(112) Ag2La2Si3 surface (Cmcm) by ML-r²SCAN -> ΔE_ads(H2O) at the r²SCAN level -0.8 eV
Lu4Zr3O12 (P-1), (2-21) surface by an ML model of the study of adsorption in HSE06 (starting from r²SCAN's structures) -> ΔE_O* (HSE06) 2.7 eV
La4Ir2Te (R-3m), (0001) surface by ML-BEEF-vdW, on RPBE's structures -> CO adsorption energy (BEEF-vdW) -1.0 eV
(11-20) Ni2CuCo6Sc9 surface (P-3m1) by ML-r²SCAN -> energy of chlorine adsorption with the regularized-restored SCAN (r²SCAN) functional -2.8 eV
(001) Si3O surface (P21/m) by an ML model of the study of adsorption in HSE06 (starting from r²SCAN's structures) -> ΔE_H* (HSE06) -0.5 eV
(111) Rh7In4Ge6 surface (Im-3m) by ML-r²SCAN -> energy of oxygen adsorption with the regularized-restored SCAN (r²SCAN) functional 0.4 eV
(001) W8Ta8N7O surface (Pmm2) by ML-r²SCAN -> ΔE_ads(OH) at the r²SCAN level -0.6 eV
(101) RhLuGe surface (Pnma) by an ML model of the study of adsorption in HSE06 (starting from r²SCAN's structures) -> HSE06 adsorption energy of OH -1.8 eV
(001) CoLa2SbAsO2 surface (P21/m) by an ML model of the study of adsorption in HSE06+D4 (starting from r²SCAN's structures) -> H2O adsorption energy (HSE06+D4) -0.9 eV
(100) SnAs4Se8 surface (F-43m) by an ML model of the study of adsorption in HSE06 (starting from r²SCAN+rVV10's structures) -> ΔE_S* (HSE06) 0.8 eV
LaMgZr2 (Pmma), (001) surface by an ML model of the study of adsorption in HSE06+D4 (starting from r²SCAN's structures) -> CO adsorption energy (HSE06+D4) -2.3 eV
(100) Rh3ErB surface (Pm-3m) by ML-r²SCAN -> energy of chlorine adsorption with the regularized-restored SCAN (r²SCAN) functional -2.4 eV